Crystal; Symmetry; System; Theory; Result
As₁₀Mn₂Os₂P₂Th; C2/m; temperature: 300; ML-r2SCAN; isotopically pure average lattice thermal conductivity at room temperature (r2SCAN, BTE) 4.6 W m⁻¹ K⁻¹
B₆Ba₂CaO₁₂; R3̄c; at 300 K; ML-r2SCAN; κ_L (isotopically pure) 1.60 W m⁻¹ K⁻¹